This document contains no calculations or measurements, only machine-learned estimates of what each named method would give. Some random noise has been added.

In the case of the Ni interstitial sitting between the Pt2Si film and the SiGe(110) surface (remark: an idealized interface), the interfacial segregation energy (energy at the preferred interface site, taking the semiconductor interior as zero) from ML-estimated r2SCAN is about -1.6 eV.
Within the ML-estimated HSE06 approximation, the total vacancy-dopant binding energy for the dopant-decorated vacancy Sb3SV in germanium (remark: all defects neutral) takes the value 6.6 eV.
The total association energy (energy released when the vacancy and all dopants come together, all species neutral) that ML-estimated HSE06 assigns to the vacancy-dopant cluster Be2SbV in Ge (Fd-3m) is 3.1 eV.
Applied to the nearest-neighbour configuration of one Li atom in an interstitial position and Co substituting for C in C (Fd-3m), ML-estimated HSE06 gives the pair binding energy (energy of the isolated neutral defects minus that of the neutral pair) as 3.8 eV.
The value we adopt for the ML-estimated r2SCAN interface segregation energy (lowest-energy interface site minus semiconductor bulk site) of one Ga atom in place of a host Si atom at the RhGa/Si(001) interface (remark: an idealized interface) is -1.28 eV.
For a system consisting of an extra Ag atom between lattice sites next to an extra B atom between lattice sites in SiGe (remark: all defects neutral), the ML-estimated HSE06 defect-defect binding energy is 1.3 eV.
With exchange and correlation described by ML-estimated r2SCAN, the solute segregation energy (energy with the dopant at its preferred interface site less that with it in the semiconductor) for As substituting for Si at the SrGe/Si(110) interface (remark: an idealized interface) is -1.6 eV.
[ML-estimated r2SCAN] The interfacial work of separation for antifluorite-type Na2O(111) coated with Cr(110), with B impurities at 1.3e15 cm⁻² at the boundary (remark: not checked against measurements) is 0.7 J/m2.
Density functional theory with ML-estimated HSE06 puts the neutral binding energy (referenced to the two isolated neutral defects, positive if pairing is favoured) for interstitial S and Cl on the O sublattice on neighbouring sites in bixbyite In2O3 at 0.9 eV.
The ML-estimated r2SCAN+rVV10 functional places the relaxed work of adhesion for Nb2O5(111) (B-type pentoxide structure) coated with Ag(001), with a sheet density of 6.9e14 H atoms per cm² at the boundary (remark: this method failed a lab check: a work of adhesion's change between two substrates) at 0.5 J/m2.
Within the ML-estimated HSE06 approximation, the pair stabilization energy (energy saved by combining two neutral defects into a neutral complex) for interstitial B in the first coordination shell of an extra W atom between lattice sites in Ge takes the value about 1.71 eV.
If ML-estimated r2SCAN is used for Ru(0001) deposited over 8.8e14 atoms/cm² of H on Ga-ended Ti2GaC(0001) (211 MAX structure) (remark: not checked against measurements), the resulting relaxed film-substrate work of separation is 2.7 J/m2.
The entry for a single Ge atom replacing Si at the interface between amorphous HfO2 and Si(001) (remark: an idealized interface; a learned potential made the glass) records the ML-estimated r2SCAN best-site segregation energy (interface minus semiconductor interior) as -0.3 eV.
ML-estimated r2SCAN best-site segregation energy for the Pt interstitial at the interface that Si(110) forms with Zr3Cu4Si2 (relaxed from COD 1539121) (remark: an idealized interface): about -2.37 eV.
For interstitial Ru at the interface that Si(001) forms with Sb (arsenic type) (remark: an idealized interface), the dopant segregation energy (best interface site relative to the semiconductor interior, negative if the interface is preferred) at the ML-estimated r2SCAN level of theory is about -0.9 eV.
Using ML-estimated HSE06, we find that the association energy (energy released on pairing, with all species neutral) for Fe at a site normally held by Al directly beside the Sc_i defect in zinc-blende AlAs is 1.7 eV.
